Machine-learning estimates, not calculations

Task: estimate the ML-predicted r2SCAN+rVV10 result for Nb3Au(111) (Pm-3n) grown on Y3TaO7(110) (C2221) (remark: this method failed a lab check: work of separation).
Answer: work of separation (WoS) 2.25 J m⁻²

Q: What does ML-predicted r2SCAN+rVV10 give for the Mg(0001)–CoSi(110) interface (remark: this method has passed no lab check, and failed one on pairs that react)?
A: The interfacial cleavage energy is 2.03 J m⁻².

Task: estimate the ML-predicted r2SCAN+rVV10 result for Si2N2O(110) (Cmc21) grown on HfO2(100) (Pca21).
Answer: work of separation (WoS) 2.77 J m⁻²

Task: estimate the ML-predicted r2SCAN+rVV10 result for Y2Ge2O7(100) (P43212) grown on InN(0001)A (P63mc).
Answer: work of separation (WoS) 2.03 J m⁻²

Task: estimate the ML-predicted r2SCAN+rVV10 result for NbIr(101) (P4/mmm) grown on SrMg2Bi2(10-11) (P-3m1) (remark: this method failed a lab check: work of separation).
Answer: work of separation (WoS) 1.68 J m⁻²

Q: What does ML-predicted r2SCAN+rVV10 give for Cs2SnCl6(111) (Fm-3m) grown on Rb2O(111) (Fm-3m)?
A: The work of separation (WoS) is 0.44 J m⁻².

Q: What does ML-predicted r2SCAN+rVV10 give for YSi2(10-11) (P6/mmm) grown on MnGa(001) (P4/mmm)?
A: The work of separation (WoS) is 2.86 J m⁻².

Q: What does ML-predicted r2SCAN+rVV10 give for MoO2(001) (P42/mnm) grown on InNbO4(11-1) (P2/c) (remark: this method failed a lab check: work of separation)?
A: The work of separation (WoS) is 1.68 J m⁻².